Estimates for ideal, clean interfaces

{"compound": "Ti(0001)/Li2O(110) (antifluorite structure)", "method": "ML-estimated r2SCAN+rVV10", "remark": "this method failed a lab check: a work of adhesion's change between two substrates", "work of separation [J m⁻²]": 2.2}
{"compound": "P63/mmc PdTe(10-11) on P21/c ZrO2(110)", "method": "ML-estimated r2SCAN+rVV10", "remark": "this method failed a lab check: work of separation", "work of separation [J m⁻²]": 0.67}
{"compound": "film of Mo5Ge3(110) (I4/mcm) on WC(10-10) (P-6m2)", "method": "ML-estimated r2SCAN+rVV10", "work of separation [J m⁻²]": 4.24}
{"compound": "film of BaNiO3(10-10) (P63/mmc) on CaTiO3(001) (Pnma)", "method": "ML-estimated r2SCAN+rVV10", "work of separation [J m⁻²]": 0.7}